Machine-learning estimates for possibly hypothetical materials.

According to ML-r²SCAN shifted to the HSE06 gap, AlSc16Bi15O48 (R3, no. 146) has a refractive index nc at 589 nm of 2.27.
At the ML-r²SCAN+U shifted to the HSE06 gap level, Nb4VO12 (P1) shows a refractive index nc at 589 nm of 2.27.
At the ML-r²SCAN+rVV10 shifted to the HSE06 gap level, CuRb2CsO2 (I4/mmm, no. 139) shows a refractive index nc at 589 nm of 1.87.
At the ML-r²SCAN+U shifted to the HSE06 gap level, Co2CeFr2O6 (R-3m, no. 166) shows a refractive index nc at 589 nm of 2.00.
According to ML-r²SCAN+rVV10 shifted to the HSE06 gap, gold(I) bromide (P4_2/ncm, no. 138) has a refractive index nc at 589 nm of 2.59.
At the ML-r²SCAN shifted to the HSE06 gap level, Cu2BiGdO2S2 (P4mm, no. 99) shows a refractive index nc at 589 nm of 3.02.
At the ML-r²SCAN+rVV10 shifted to the HSE06 gap level, CaK3Na3Br8 (R-3m, no. 166) shows a refractive index nc at 589 nm of 1.67.
At the ML-r²SCAN shifted to the HSE06 gap + SOC level, TiPaK3SiO9 (P1, no. 1) shows a refractive index nc at 589 nm of 1.77.
At the ML-r²SCAN+rVV10 shifted to the HSE06 gap level, GaSn2SbS5 (Cmc2_1, no. 36) shows a refractive index nc at 589 nm of 3.71.
According to ML-r²SCAN+U shifted to the HSE06 gap, Hg3CuO4 (C2/c, no. 15) has a refractive index nc at 589 nm of 2.54.
According to ML-r²SCAN+rVV10 shifted to the HSE06 gap, Rh3SeBr7 (P3m1, no. 156) has a refractive index nc at 589 nm of 2.83.
According to ML-r²SCAN+rVV10 shifted to the HSE06 gap, Ba3GeO (Imma) has a refractive index nc at 589 nm of 3.44.
According to ML-r²SCAN+rVV10 shifted to the HSE06 gap, sodium metavanadate (P-31c, no. 163) has a refractive index nc at 589 nm of 2.01.
According to ML-r²SCAN shifted to the HSE06 gap, ReSm2K2O7 (R-3c, no. 167) has a refractive index nc at 589 nm of 1.95.
According to ML-r²SCAN+rVV10 shifted to the HSE06 gap, Fr2PtGe2 (Cmcm) has a refractive index nc at 589 nm of 4.09.
According to ML-r²SCAN+rVV10 shifted to the HSE06 gap, Tc2CaO8 (P-3m1, no. 164) has a refractive index nc at 589 nm of 2.09.